A fitted model's guesses for known or invented materials

Formula  Symmetry  Functional  Result
Na$_{15}$Y$_3$MnSbO$_{15}$  R3c  ML-HSE06 hybrid DFT  electronic permittivity 3.10
Li5NbO4  P1  ML-r2SCAN meta-GGA  electronic permittivity 4.81
RbSb$_2$  C2/m  ML-r2SCAN and r2SCAN+rVV10  electronic permittivity 8.7
Sr$_9$P$_2$N$_4$  P31m  ML-r2SCAN meta-GGA  electronic permittivity by r2SCAN 6.75
Na$_2$MnTe$_2$  Ibam  ML-HSE06 hybrid DFT  electronic permittivity 5.08
PbGeO$_4$  I4$_1$/amd  ML-r2SCAN meta-GGA  electronic permittivity by r2SCAN 5.58
Ca$_2$BeGe$_2$O$_7$  P$\bar{1}$  ML-r2SCAN meta-GGA  electronic permittivity 3.11
LiAlC  Pnma  ML-HSE06 hybrid DFT  electronic permittivity 6.86
Mg4MnNiB2O9  R-3m  ML-r2SCAN+U and HSE06  electronic permittivity 3.14
CsKFe2Si2O8  C2  ML-HSE06, on the structure from r2SCAN+U  electronic permittivity 2.74
C13H14O5  P21  ML-r2SCAN and r2SCAN+rVV10  electronic permittivity 2.70
Cs$_2$K$_4$MgP$_{17}$  P$\bar{1}$  ML-r2SCAN and r2SCAN+rVV10  electronic permittivity 4.56
Ca$_3$Te$_2$F$_2$  I2$_1$3  ML-r2SCAN meta-GGA  electronic permittivity 4.96
Ca$_4$Si$_2$BiSbTe$_2$  P$\bar{1}$  ML-r2SCAN meta-GGA  electronic permittivity 9.6
KZn3Hg2S3O12F3  Cmc21  ML-r2SCAN and r2SCAN+rVV10  electronic permittivity 2.92
Tl2Pb2Br3Cl3  Pna21  ML-r2SCAN meta-GGA  electronic permittivity by r2SCAN 4.56
KNaMgZnPbS4  C2/m  ML-r2SCAN meta-GGA  electronic permittivity by r2SCAN 5.14
ScHS  P2$_1$3  ML-HSE06 hybrid DFT  electronic permittivity 7.97
GaF3  Cmcm  ML-HSE06 hybrid DFT  electronic permittivity 2.04
Cd2SnGeP4  P-421m  ML-r2SCAN meta-GGA  electronic permittivity 11.0
Lu2VO5  C2/c  ML-HSE06, on the structure from r2SCAN+U  electronic permittivity 3.87
HgSb2O4  P42/mbc  ML-HSE06 hybrid DFT  electronic permittivity 4.44
Rb$_2$MnI$_4$  I4/mmm  ML-r2SCAN+U+rVV10 and HSE06  electronic permittivity 3.30
Sr2ZnPo2O7  P-421m  ML-r2SCAN meta-GGA  electronic permittivity 4.34